Machine-learning estimates, not calculations

wurtzite AlN (P63mc), complex of substitutional W on the Al site and the C_Al substitutional defect at nearest-neighbour separation
functional: estimated HSE06
remark: shallow levels aren't counted
+3/+2 level, VBM-referenced: 2.09 eV

Ge-I, In at a Ge site next to O replacing a Ge atom
functional: ML-predicted HSE06
E_B (neutral): 1.75 eV

Co (P63/mmc), Co-site As with an adjacent Co vacancy, hcp
functional: ML-estimated r2SCAN
migration barrier: 0.78 eV

polar orthorhombic HfO2, Na at a site normally held by Hf next to a single Lu atom replacing Hf
functional: estimated HSE06
remark: shallow levels aren't counted
transition level above valence band (+1/0): 0.59 eV

anatase TiO2, Be on Ti's site next to Nb on Ti's site
functional: ML-estimated HSE06
defect-pair binding energy for Be_Ti(-2) + Nb_Ti(+1) → Be_Ti–Nb_Ti(-1): 0.32 eV

cubic InP (F-43m), nearest-neighbour pair of a single F atom replacing P and a single Sc atom replacing In
functional: surrogate HSE06
remark: shallow levels aren't counted
depth of the +2/+1 level below the CBM: 0.46 eV

SiGe, ordered as zinc blende (the real alloy is random), substitutional Bi on the Ge sublattice paired with Mg in place of one Si atom
functional: ML-predicted HSE06
E_B (neutral): 1.68 eV

BeO (P63mc), interstitial Hf atom in charge state +2, wurtzite
functional: estimated r2SCAN
kinetic barrier to long-range diffusion: 2.15 eV

argutite (germanium(IV) oxide), silicon substituting for germanium neighboring a vanadium interstitial defect
functional: ML-estimated hybrid DFT (HSE06)
binding energy E_b (energy released on pairing) for neutral pair from neutral constituents: 0.22 eV

Hf0.5Zr0.5O2 in hafnia's polar orthorhombic form, with Hf and Zr in alternate (001) planes, complex of Re substituting for Hf and the Ti-on-Zr substitution at nearest-neighbour separation
functional: surrogate HSE06
remark: shallow levels aren't counted
-4/-5 level, VBM-referenced: 5.55 eV

alpha-SnO (P4/nmm), nearest-neighbor pair of a Mn atom at an interstitial site and K substituting for Sn
functional: estimated HSE06
binding energy (positive if they attract) (K_Sn(-1) + Mn_i(+2) → K_Sn–Mn_i(+1)): 0.66 eV

alpha-GaN, complex of a single P atom replacing N and the Mn_Ga substitutional defect at nearest-neighbour separation
functional: ML-HSE06
charge-conserving binding energy for Mn_Ga(+2) + P_N(0) → Mn_Ga–P_N(+2): 0.84 eV

cassiterite (SnO2), N occupying one O site with La substituting for Sn as its nearest neighbour
functional: surrogate HSE06
binding energy of the complex formed via La_Sn(-1) + N_O(+2) → La_Sn–N_O(+1): 1.54 eV

BAs (F-43m), Lu_B with a neighbouring V_B, q = +3, zinc-blende
functional: ML-predicted r2SCAN
migration energy: 3.71 eV

α-Al2O3 (R-3c), Fe_Al-Ti_Al pair
functional: ML-estimated HSE06
remark: shallow levels aren't counted
transition level below conduction band (+1/0): 4.56 eV

fluorite CeO2, Ga_Ce-Mn_i complex
functional: surrogate HSE06
remark: shallow levels aren't counted
depth of the -1/-2 level below the CBM: 0.17 eV

hexagonal La2O3, interstitially diffusing Cu carrying total charge -1
functional: ML-HSE06
migration barrier: 0.79 eV

zinc-blende GaAs, Ca on Ga's site next to Te on As's site
functional: ML-estimated HSE06
charge-neutral pair binding energy: 1.78 eV

Mo, substitutional Li on the Mo sublattice diffusing with a Mo vacancy, bcc
functional: ML-estimated r2SCAN
energy barrier for diffusion (excluding formation): 1.3 eV

β-Ga2O3, substitutional W on the Ga sublattice beside Al substituting for Ga
functional: ML-estimated HSE06
remark: shallow levels aren't counted
+1/0 charge-state transition energy above the VBM: 3.54 eV

rhombohedral LaAlO3 (R-3c), Ca on Al's site next to P on O's site
functional: ML-predicted HSE06
remark: shallow levels aren't counted
transition level above valence band (+4/+2): 1.73 eV

c-Si, complex of C in place of one Si atom and Mg substituting for Si
functional: ML-predicted HSE06
remark: shallow levels aren't counted
position of the 0/-1 level above the VBM: 0.44 eV

4H-SiC, complex of As in place of one Si atom and substitutional H on the C sublattice
functional: surrogate HSE06
E_B (neutral): 3.45 eV

zinc-blende ZnS, As interstitial, q = -1
functional: ML-predicted HSE06
long-range migration barrier: 0.85 eV